# ML estimates for real and hypothetical materials (not calculations)

When Mg<sub>4</sub>Y<sub>3</sub>Si<sub>4</sub> (Immm) is calculated with ML-DFT (r2SCAN), the interband imaginary permittivity ε″ at 1.25 eV is 16.0.

When Ni3PtAl3Si (R3) is calculated with ML-DFT (r2SCAN), the unsigned degree of spin polarisation at E<sub>F</sub> is 7.0 %.

We ran ML-DFT (r2SCAN) on V<sub>4</sub>SnAs<sub>2</sub>Ga (P-6m2) and found that its density of states at the Fermi energy including spin-orbit interaction is 0.486 per eV per atom.

When Hf<sub>8</sub>Zn<sub>3</sub>La<sub>4</sub> (I-42m) is calculated with ML-r2SCAN+rVV10, the root-mean-square Fermi velocity is 2.25 ×10⁵ m/s.

We ran ML-DFT (r2SCAN) on Cu<sub>5</sub>Te<sub>4</sub> (I4/m) and found that its 450 nm reflectance is 30.5 %.

When Zr2Rh3Ca3 (Pmmm) is calculated with ML-DFT (r2SCAN), the average elastic wave velocity v<sub>m</sub> is 2.50 km/s.

We ran ML-r2SCAN+U on Co<sub>2</sub>NaP<sub>3</sub>O<sub>10</sub> (P2<sub>1</sub>/m) and found that its electron effective mass m<sub>n</sub>* (density of states) is 24.8 mₑ.

We ran ML-DFT (r2SCAN) on Ta<sub>7</sub>S<sub>12</sub> (C2/m) and found that its T<sub>D</sub> is 282 K.